Output of a DFT surrogate.

B2MnAl (Fm-3m, no. 225), (100)-oriented surface | ML-DFT (r2SCAN) | surface energy 2.0 J/m2
HfTiZn4 (F-43m, no. 216), (110)-oriented surface | ML-DFT (PBEsol) | surface energy 1.9 J/m2